Surrogate-model predictions

Within surrogate r2SCAN+rVV10, Hf(0001) deposited on AlWO<sub>4</sub>(20-1) (remark: this method failed a lab check: work of separation) is found to have a work of separation W<sub>sep</sub> of 3.2 J m-2. NiSb(10-10) deposited on MgCN<sub>2</sub>(11-20) was studied in surrogate r2SCAN+rVV10 (remark: this method failed a lab check: work of separation), where its work of separation W<sub>sep</sub> equals 0.4 J m-2. PtSi(100) deposited on B<sub>6</sub>P(0001) was studied in surrogate r2SCAN+rVV10 (remark: this method failed a lab check: work of separation), where its work of separation W<sub>sep</sub> equals 3.1 J m-2. Within surrogate r2SCAN+rVV10, V<sub>3</sub>B<sub>4</sub>(001) deposited on Th(111) is found to have a work of separation W<sub>sep</sub> of 3.6 J m-2.